Please note that all values here are machine-learned estimates of the indicated method's results, not actual calculations or measurements. Some random noise has been added.

We report the surrogate r2SCAN bulk-to-interface segregation energy for an extra vanadium atom between lattice sites at the Y<sub>3</sub>Si<sub>5</sub>/SiGe(110) interface (remark: an idealized interface) as about -1.8 eV.
Turning to F at an interstitial site where Nb<sub>6</sub>C<sub>5</sub> (relaxed from COD 1536531) meets Si(111) (remark: an idealized interface), the surrogate r2SCAN interfacial dopant segregation energy amounts to -1.12 eV.
When substitutional Te at the Ge(111) face beneath a layer of Mo<sub>3</sub>Si (A15) (remark: an idealized interface) is treated with surrogate r2SCAN, the segregation energy (best interface site versus semiconductor bulk, negative values favour pile-up) is -2.3 eV.
Density functional theory with surrogate r2SCAN puts the minimum segregation energy (interface minus semiconductor interior, at the most favourable site) for Ti<sub>5</sub>Sn<sub>3</sub> (relaxed from COD 1541129) on Si(111) with an extra Zr atom between lattice sites at the interface (remark: an idealized interface) at -2.83 eV.
Within surrogate r2SCAN, the segregation energy (energy change on moving the dopant from inside the semiconductor to its most stable interface site) for one O atom in an interstitial position placed at the W (bcc)-on-Si(110) interface (remark: an idealized interface) comes to -0.5 eV.
Q: What is the surrogate r2SCAN dopant segregation energy for Hf<sub>2</sub>Ga<sub>3</sub> on Ge(111) with interstitial B at the interface (remark: an idealized interface)? A: -3.24 eV.
